Neither calculated nor measured, every value below is a machine-learned model's estimate of what the named method would find. Some random noise has been added.

As for Sc at an interstitial site immediately neighbouring a vacancy left by a missing O atom in GeO2 (P42/mnm), the neutral-pair binding energy with ML-HSE06 comes out at 0.9 eV.
Entry for a pair of adjacent defects in zinc-blende BAs comprising the Br-on-As substitution and the F interstitial: ML-HSE06 neutral-pair binding energy (positive when the pair is more stable than its separate neutral parts) = about 2.6 eV.
ML-HSE06 predicts the neutral complex binding energy for a single As atom replacing O immediately neighbouring Ru at a site normally held by Ce in CeO2 (Fm-3m) to be 3.3 eV.
Our ML-HSE06 estimate of the neutral complex binding energy for Nb occupying one Ga site and a single Zn vacancy on neighbouring sites in InGaZnO4 is 3.9 eV.
With exchange and correlation described by ML-HSE06, the complex binding energy (sum of the two neutral formation energies minus that of the neutral pair) for the first-neighbour pair formed by the W_Mo substitutional defect and the Fe adatom in monolayer MoSe2 is 0.8 eV.
Estimated pairwise binding energy for F occupying one N site with one H atom in an interstitial position as its nearest neighbour in BN (F-43m) (remark: all defects neutral) (ML-HSE06): 1.9 eV.
Result for the first-neighbour pair formed by a single Br atom replacing F and Nb occupying one Ca site in CaF2 (Fm-3m) (remark: all defects neutral), ML-HSE06 level, binding energy: -0.03 eV.
With exchange and correlation described by ML-HSE06, the pair binding strength (energy by which the neutral pair lies below its separate neutral constituents) for ZnS with a vacancy left by a missing Zn atom sitting right next to As on the S sublattice is 1.1 eV.
Modelling an extra Cu atom on the monolayer trapped at a vacancy on the Mo sublattice in monolayer MoS2 with ML-HSE06, one finds that the defect-pair binding energy (all species neutral, positive for attraction) is 3.5 eV.
The defect-defect binding energy for the first-neighbour pair formed by the O monovacancy and Sb occupying one Zn site in ZnO (P63mc) (remark: all defects neutral), according to ML-HSE06, is about 1.5 eV.
In the case of Zn occupying one Si site directly beside one N atom in an interstitial position in orthorhombic Si2N2O, the pair binding strength (energy by which the neutral pair lies below its separate neutral constituents) from ML-HSE06 is 2.4 eV.
As for the Zr_i defect with an extra N atom between lattice sites as its nearest neighbour in zinc-blende GaAs (remark: all defects neutral), the pairwise binding energy with ML-HSE06 comes out at about 3.23 eV.
The neutral-pair binding energy that ML-HSE06 assigns to an extra H atom between lattice sites with Ba substituting for Ca as its nearest neighbour in fluorite CaF2 is 1.62 eV.
Applied to Zn at a site normally held by Sr next to the Cr-on-Ti substitution in SrTiO3, ML-HSE06 gives the pair stabilization energy (energy saved by combining two neutral defects into a neutral complex) as 0.54 eV.
